Estimates for ideal, clean interfaces

Formula, Functional, Remark, Work of separation [J m-2]
Im-3m Ir3Ge7(100) on Fm-3m ScSe(100), ML-estimated r2SCAN+rVV10, -, 1.7
cubic Fe (111)/hexagonal TaSi2 (0001) stack, ML-estimated r2SCAN+rVV10, -, 4.3
P63/mmc Hf3Al3C5(0001) on P42/mnm SnO2(101), ML-estimated r2SCAN+rVV10, this method failed a lab check: work of separation, 4.4
tetragonal HfSiS (001)/orthorhombic PdSi (011) stack, ML-estimated r2SCAN+rVV10, -, 0.7
hexagonal Ru (10-10)/tetragonal Ba2Nb5O9 (001) stack, ML-estimated r2SCAN+rVV10, -, 2.6
cubic CaS (100)/rhombohedral AgScO2 (0001) stack, ML-estimated r2SCAN+rVV10, -, 1.3
α-V3S (101)/body-centered cubic Na (110) stack, ML-estimated r2SCAN+rVV10, -, 1.1
δ-TaNi3 (001)/hexagonal YSF (0001) stack, ML-estimated r2SCAN+rVV10, this method failed a lab check: work of separation, 0.7
trigonal Sc2C (0001)/trigonal GeO2 (10-10) stack, ML-estimated r2SCAN+rVV10, this method failed a lab check: work of separation, 4.6
trigonal BaMg2As2 (0001)/hexagonal MoTe2 (0001) stack, ML-estimated r2SCAN+rVV10, -, 0.4
orthorhombic YSi (001)/body-centered cubic Na (100) stack, ML-estimated r2SCAN+rVV10, -, 0.7
cubic Rb2O (111)/orthorhombic CaSnO3 (010) stack, ML-estimated r2SCAN+rVV10, -, 0.7
Fm-3m HfN(100) on Fm-3m InTe(100), ML-estimated r2SCAN+rVV10, -, 1.7
rhombohedral BiI3 (0001)/trigonal ZrS2 (0001) stack, ML-estimated r2SCAN+rVV10, -, 0.2
InSe (0001) [P6_3/mmc]/orthorhombic Ag2BaSnS4 (100) stack, ML-estimated r2SCAN+rVV10, -, 0.3
cubic CaTe (100)/trigonal ZrS2 (0001) stack, ML-estimated r2SCAN+rVV10, -, 0.3
Pm-3m PrCd(111) on P-3m1 HfS2(0001), ML-estimated r2SCAN+rVV10, this method failed a lab check: work of separation, 1.4
I41/amd YSi2(103) on Pmn21 Cu2HgSiSe4(010), ML-estimated r2SCAN+rVV10, this method failed a lab check: work of separation, 0.7
cubic Co2MnSi (110)/monoclinic LaTaO4 (100) stack, ML-estimated r2SCAN+rVV10, this method failed a lab check: work of separation, 1.1
wurtzite-stannite Cu2MgSiS4 (010)/orthorhombic Cd2GeAs4 (100) stack, ML-estimated r2SCAN+rVV10, -, 0.6
hexagonal LiPd (10-10)/trigonal Co2AlSi2 (0001) stack, ML-estimated r2SCAN+rVV10, -, 3.4
orthorhombic ScSi (010)/hexagonal MoN (10-11) stack, ML-estimated r2SCAN+rVV10, -, 2.7
face-centered cubic Rh (110)/orthorhombic K2Se3 (100) stack, ML-estimated r2SCAN+rVV10, this method failed a lab check: work of separation, 2.6
hexagonal VB2 (10-11)/tetragonal Nb3B2 (111) stack, ML-estimated r2SCAN+rVV10, -, 4.2
orthorhombic Fe3C (110)/hexagonal Ti2AlC (0001) stack, ML-estimated r2SCAN+rVV10, -, 4.4
hexagonal Tc (0001)/trigonal PtSe2 (0001) stack, ML-estimated r2SCAN+rVV10, -, 1.9
rhombohedral Ti8C5 (01-12)/cubic RuAl (100) stack, ML-estimated r2SCAN+rVV10, -, 6.5
hexagonal Pt2Si3 (0001)/hexagonal Hf5Si3 (0001) stack, ML-estimated r2SCAN+rVV10, -, 3.7
ZrC (110) (rock salt structure) with a Fe (110) overlayer, ML-estimated r2SCAN+rVV10, "this method has passed no lab check, and failed one on pairs that react", 4.5
Fm-3m TbTe(100) on I4/mmm In(001), ML-estimated r2SCAN+rVV10, -, 0.8
cubic HoTl (110)/orthorhombic HfSi (110) stack, ML-estimated r2SCAN+rVV10, -, 2.4
orthorhombic CaTi2O4 (010)/cubic ScN (100) stack, ML-estimated r2SCAN+rVV10, this method failed a lab check: work of separation, 2